Estimates for ideal, clean interfaces

- K (110) on a baddeleyite-type ZrO2 (111) substrate: estimated r²SCAN+rVV10 (remark: this method failed a lab check: a work of adhesion's change between two substrates) interfacial cleavage energy 0.6 J m-2
- Fm-3m Fe3Al(100) on C2/c Ba2ZnO3(001): estimated r²SCAN+rVV10 (remark: this method failed a lab check: work of separation) work of separation (WoS) 1.2 J m-2